Neither calculated nor measured, every value below is a machine-learned model's estimate of what the named method would find. Some random noise has been added.

We consider a dopant-vacancy complex of composition N2CV in Ge (remark: all defects neutral), for which the estimated HSE06 total vacancy-dopant binding energy is 3.5 eV.
For an extra Nb atom between lattice sites immediately neighbouring B at an interstitial site in germanium (remark: all defects neutral), we find the estimated HSE06 pair binding energy to be about 1.9 eV.
The estimated HSE06 value of the capture energy (drop in energy on adding one neutral interstitial to the neutral cluster) for Si containing the Al interstitial attached to a dopant-vacancy complex of composition NV is 5.3 eV.
Q: What is the estimated HSE06 defect-pair binding energy for Sb substituting for Ge with interstitial Zr as its nearest neighbour in Ge (Fd-3m) (remark: all defects neutral)? A: 0.54 eV.
Result for silicon with a substitutional F atom sitting right next to La at a site normally held by Si, estimated HSE06 level, neutral complex binding energy: 4.0 eV.
Question: For one Au atom in an interstitial position added to the N2V complex in Ge (Fd-3m), what is the sequential binding energy (energy with which the preformed neutral cluster holds one further neutral interstitial) in estimated HSE06? Answer: about 4.08 eV.
The estimated HSE06 number for the binding energy (neutral pair relative to its separate neutral parts, positive if bound) of a single Co interstitial and S substituting for Ge on neighbouring sites in SiGe is 1.37 eV.
The short answer is that the estimated HSE06 pair binding strength (energy by which the neutral pair lies below its separate neutral constituents) for the nearest-neighbour pair of an extra N atom between lattice sites and the Zn interstitial in Si is 2.1 eV.
For a system consisting of Mn occupying one Ge site immediately neighbouring the Nb-on-Ge substitution in SiGe, ordered as zinc blende (the real alloy is random), the estimated HSE06 neutral-state binding energy is 1.49 eV.
Method: estimated HSE06; property: stepwise interstitial binding energy; structure: interstitial Cl attached to a vacancy whose nearest neighbours include three Sn in Si (remark: all defects neutral); value: 2.42 eV.
The estimated HSE06 prediction for the incremental interstitial binding energy of an interstitial Al atom held at a vacancy whose nearest neighbours include one Se in Si (remark: all defects neutral) is 5.60 eV.
Our estimated HSE06 estimate of the overall binding energy for a vacancy whose nearest neighbours include four Te in Si (remark: all defects neutral) is 10.6 eV.
Our estimated HSE06 estimate of the neutral-interstitial binding energy for Ge containing an extra F atom between lattice sites attached to the vacancy-dopant cluster BiV is about 1.9 eV.
